compound	symmetry	functional	energy-harvesting figure of merit FOM_max [GPa]
Mn9Ni3O16	#115	ML-r2SCAN+U and HSE06	0.20
Y2Mg4H7Cl7	P3m1	ML-r2SCAN	0.34
K2Se2	#189	ML-r2SCAN+rVV10 and r2SCAN	0.08
AgSr2SbS5	#36	ML-r2SCAN	1.32
Nb31Mg16SbO96	#1	ML-r2SCAN	2.81
In5AgS4Se4	#8	ML-r2SCAN+rVV10 and r2SCAN	1.18
K3BaNd2H18Ir3	#4	ML-r2SCAN	0.55
La2Ba3Sb4	#76	ML-r2SCAN	0.09
ScNd2O3N	#107	ML-r2SCAN	3.32
HfZr11GePb5O31	#5	ML-r2SCAN	13.73
Ba4SbAsO	I4mm	ML-r2SCAN+rVV10 and r2SCAN	0.18
HgAg4Si2O7	#9	ML-r2SCAN	6.61
RbHSO4	P1	ML-r2SCAN	0.35
ordered SrHf0.8Ti0.2O3	#8	ML-r2SCAN	1.72
Ba4As2S	I-42d	ML-r2SCAN+rVV10 and r2SCAN	0.38
Zn3SeTe2	#43	ML-r2SCAN+rVV10 and r2SCAN	0.00